Estimates, from a fitted model

For each compound: ML-estimated elastic constant C12 [GPa]; ML-estimated melting point [K]; ML-estimated Debye temperature Θ_D [K]
Fe0.5Mn0.5, 90 1645 448
Ge4Li15, 18 1019 416
InPd3, 140 1570 270
Re0.7As0.3, 200 2096 356
Rb2SeBr6, 12 875 138
GeZr3 (Pm-3n), 69 2018 277
BaRbF3, 22 1299 245
Fe0.27Ni0.73, 150 1658 465
CaGe0.05B6.15, 8 2532 845
Ho0.99Lu0.01, 26 1718 190
O7Sc2Ti2, 130 2031 656
Ni5Zn3, 120 1312 394
Ni0.96Co0.04PdO3, 130 1391 466
V0.68Cr0.32 (Im-3m), 140 2066 441
GeSe3Si, 10 840 184
Ta0.87Mo0.13, 160 2840 271